TiP2O7 [Pa-3]; ML-HSE06; electronic polarisability: 13.0 Å³ per formula unit
Hf2AgGeSi [C2/m]; ML-r2SCAN; ε_2 at 3 eV excluding the intraband (Drude) term: 15.3
B2 Co1 Nd4 O10 [P2_1/c], at a temperature of 300 K; ML-r²SCAN+U; thermal diffusivity due to phonons: 1.03 mm²/s
Co9 Ga15 Ho1 Zr14 [Pmmn]; ML-r2SCAN; absorptive part ε_2 of the interband dielectric function averaged from 800 to 2500 nm: 34.9
TaON (100)/PbSe (110) junction, lattice match 2; ML-r²SCAN+rVV10 with HSE06 band edges; conduction band step from PbSe to TaON: 0.38 eV
La1 Mg1 Zr1 [P4/nmm]; ML-r²SCAN+rVV10 (remark: probably metallic, and in good metals electrons carry most of the heat); minimal lattice thermal conductivity (k_min): 0.489 W/m-K
Cr3 Hf2 Re1 [P2_1/m]; ML-r²SCAN+rVV10; magnetic moment: 0.001 μB per atom
FrSb2F12 [P-1], (101) surface, from the bulk band edges; ML-r²SCAN+rVV10; conduction band minimum below the vacuum level: 6.96 eV
Mg5Ag2In [I4/mcm]; ML-r2SCAN; bare intraband plasma frequency ħω_p: 5.23 eV
Ge4 Ni3 Pd1 Zr2 [P-4m2]; ML-r2SCAN; ρλ: 18.5 ×10⁻¹⁶ Ω m²
NbCuRu16Pb2 [I4/mmm]; ML-r2SCAN; universal anisotropic index: 1.39
Cu2 O7 Sb1 V1 [Cm]; ML-r²SCAN and HSE06; maximum effective transverse piezoelectric stress constant of a clamped thin film: 0.52 C/m2